These calculated values have been blurred a little, so none is exact.

At the approximate r2SCAN level, the highest solute-jump saddle-point energy E_sp for diffusion of the In_Zr-Vac_Zr complex in rock-salt ZrN is about 1.40 eV.
Q: What is the approximate r2SCAN+rVV10 with HSE06 band edges conduction band offset (MgAl2Se4 relative to GeS) for MgAl2Se4/GeS bilayer? A: about -0.30 eV.
Approximate r2SCAN+rVV10 with HSE06 band edges | MoO3(100) (Pnma) on top of La2SiO5(100) (P21/c) | conduction band offset (MoO3 relative to La2SiO5) | about -4.4 eV
For diffusion of the In_B-Vac_B complex in zinc-blende BN (q = -3), approximate HSE06 gives the E_m (3D) as about 4.28 eV.
In the case of In migration by the vacancy mechanism in Ag (Fm-3m, fcc, on Ag's site, paired with a vacancy of Ag), the activation energy for diffusion from approximate r2SCAN is about 1.64 eV.
Approximate r2SCAN unrelaxed W_ad for the interface between Co3Cr and a-SiO2 (remark: a learned potential made the glass): about 1.36 J/m^2.
For monolayer MoS2 on NbC(100), the approximate r2SCAN+rVV10 work per unit area to rigidly separate the interface is 1.1 J/m^2.
[approximate HSE06] The pair binding energy (Fermi level at the host's own trapped hole's level, positive means attraction) for Sc on Hf's site next to Sn on Hf's site in monoclinic HfO2 (P21/c) (remark: the host may rearrange around Sc_Hf(+1)) is 0.27 eV.
